Values estimated by a neural network for possibly hypothetical materials (not calculations).

Mg6GeN2S (No. 29), (100) surface | ML-r²SCAN | valence band maximum below the vacuum level 3.53 eV
PdHg(SeS3)2 (No. 14), (100) surface | ML-r²SCAN | valence band maximum below the vacuum level 5.73 eV
LiNi2GaO4 (No. 31), (110) surface | ML-r²SCAN | valence band maximum below the vacuum level 4.71 eV
Mg2HgSiSe4 (No. 121), (001) surface | ML-r2SCAN+rVV10 | valence band maximum below the vacuum level 5.92 eV
Li3NbTe4 (No. 215), (110) surface | ML-r2SCAN+rVV10 | valence band maximum below the vacuum level 4.98 eV
Ra4Bi2O (No. 107), (116) surface | ML-r²SCAN | valence band maximum below the vacuum level 2.76 eV
AgBi2InS5 (Cmc21), (113) surface | ML-r2SCAN+rVV10 | valence band maximum below the vacuum level 5.51 eV
lithium gallium ditelluride (No. 33), (010) surface | ML-r²SCAN | valence band maximum below the vacuum level 5.72 eV
TlInS2 (I4/mcm), (110) surface | ML-r²SCAN | valence band maximum below the vacuum level 4.91 eV
Mg2Cd2TeSe3 (No. 5), (101) surface | ML-r2SCAN+rVV10 | valence band maximum below the vacuum level 6.10 eV
RbNiH9C2O10 (No. 2), (010) surface | ML-r2SCAN+U | valence band maximum below the vacuum level 5.57 eV
KNaSi2O5 (No. 14), (010) surface | ML-r2SCAN+rVV10 | valence band maximum below the vacuum level 5.32 eV
Ba2Eu3Te3Se2 (No. 8), (010) surface | ML-r²SCAN | valence band maximum below the vacuum level 2.66 eV
magnesium diarsenate (No. 12), (110) surface | ML-r2SCAN+rVV10 | valence band maximum below the vacuum level 8.01 eV
Nd4GaSbS9 (Aea2), (010) surface | ML-r²SCAN (remark: 4f levels left out) | valence band maximum below the vacuum level 5.82 eV
BaMg(CO3)2 (R-3c), (12-32) surface | ML-r²SCAN | valence band maximum below the vacuum level 5.93 eV